Compound	Symmetry	Theory	Lowest plasmon [eV]
orthorhombic Al$_2$RuTm$_5$	Pbam	ML-r²SCAN	13.8
orthorhombic AlZnMg$_2$	Amm2	ML-r²SCAN	12.6
YThGeAs	R3m	ML-r2SCAN+rVV10	14.7
orthorhombic Sc$_{11}$Mg$_5$Ge$_2$Sb$_2$	Cmmm	ML-r²SCAN	14.0
monoclinic Sn$_2$Sc$_2$La$_2$C	C2/m	ML-r²SCAN	13.1
Hf2Zn3	P4/m	ML-r²SCAN	15.0
monoclinic La$_4$Br$_5$F	C2/m	ML-r2SCAN+rVV10	7.6
orthorhombic Pt$_2$Mg$_2$Sc	Cmc2$_1$	ML-r²SCAN	11.6